Calculated results with some random noise added

At the approximate HSE06 hybrid DFT level, a complex of Hf-site Lu and O-site S in monoclinic HfO2 (remark: a level of Lu_Hf–S_O may be missing) shows a transition level above valence band (+1/-1) of 2.71 eV.

At the approximate HSE06 hybrid DFT level, a complex of Si-site Al and a C-on-Si antisite defect in 4H-SiC shows a transition level above valence band (0/-1) of 0.38 eV.

At the approximate HSE06 hybrid DFT level, La on Hf's site next to Ti on Hf's site in HfZrO4 [Pc] (an ordered alloy) shows a transition level above valence band (-1/-2) of 4.19 eV.

According to approximate HSE06 hybrid DFT, a complex of Al-site La and Al-site Mg in sapphire (Al2O3) (remark: the host may rearrange around La_Al–Mg_Al(+1)) has a transition level above valence band (+1/0) of 0.75 eV.

According to approximate HSE06 hybrid DFT, a complex of Zr-site Sc and Zr-site Ti in monoclinic ZrO2 [No. 14] has a transition level above valence band (0/-1) of 0.93 eV.